Estimates for ideal, clean interfaces

Pna21 BiInO3(010) on Pm-3m RbAu(110)
functional: ML-predicted r2SCAN+rVV10
W_sep: 0.8 J/m²

hexagonal Tc(10-11)/tetragonal SnO2(101)
functional: ML-predicted r2SCAN+rVV10
remark: this method failed a lab check: work of separation
W_sep: 3.1 J/m²

monoclinic TiS3(001)/orthorhombic InI(010)
functional: ML-predicted r2SCAN+rVV10
W_sep: 0.4 J/m²

LaOBr(001) (matlockite type) covered by Li(110)
functional: ML-predicted r2SCAN+rVV10
remark: this method failed a lab check: a work of adhesion's change between two substrates
W_sep: 0.4 J/m²